Estimates for ideal, clean interfaces

TaIr3(100) on a WN(10-12) substrate by ML-predicted r2SCAN+rVV10 => interfacial work of separation 6.07 J/m^2
Ti(10-10) on a TaO2(110) substrate by ML-predicted r2SCAN+rVV10 => interfacial work of separation 4.28 J/m^2
ZnGa2Te4(100) on a GaSb(100) substrate by ML-predicted r2SCAN+rVV10 => interfacial work of separation 0.65 J/m^2
Nb3B2(111) on an YRh2(111) substrate by ML-predicted r2SCAN+rVV10 => interfacial work of separation 3.88 J/m^2
Fd-3m ScNi2(100) on Pm-3m NiAl(110) by ML-predicted r2SCAN+rVV10 => interfacial work of separation 3.57 J/m^2
Ni(111) on Ta-ended Ta2B(001) (CuAl2 structure) by ML-predicted r2SCAN+rVV10 (remark: this method has passed no lab check, and failed one on pairs that react) => interfacial work of separation 5.11 J/m^2
MgAg(110) on a SrHg(110) substrate by ML-predicted r2SCAN+rVV10 => interfacial work of separation 1.48 J/m^2
TaO2(100) on a Cu2GeTe3(121) substrate by ML-predicted r2SCAN+rVV10 => interfacial work of separation 0.95 J/m^2